Neural-network predictions for real and hypothetical materials

| formula | symmetry | case | method | remark | result |
|---|---|---|---|---|---|
| NiCd16Si16As32 | P2 | - | ML-DFT (r2SCAN) | - | formation energy -0.2 eV per atom |
| Li8Mg4Hg3ZnAs8 | P2_1/m | - | ML-DFT (r2SCAN) | - | predicted band gap 0.8 eV |
| Ga3AsSe6 | P-1 | - | ML-HSE06 with spin-orbit coupling where it matters, over all directions | - | electron effective mass 0.4 electron masses |
| Hf2MoN2 | I4/mmm | (110) surface plane | ML-DFT (PBEsol) | - | work function 3.3 eV |
| LaZnFe2Cu3Ag10 | Imm2 | - | ML-DFT (r2SCAN) | - | predicted band gap 0.0 eV |
| In0.5Al0.5P/InAs0.4375P0.5625 on InP(001) | - | - | ML-HSE06+SOC | this method failed a lab check | hole barrier from the first layer into the second -0.4 eV |
| PtGaSe | Pmn2_1 | - | ML-DFT (r2SCAN) | - | phonon-limited resistivity at 300 K 42 μΩ cm |
| Ba2ScInS5 | Cmc2_1 | selenium dopant on a scandium site (Se_Sc), at the defect's most favorable μ limit | ML-r2SCAN+rVV10 with HSE06 band edges | further charges may be stable | formation energy with Fermi level in mid gap 1.3 eV |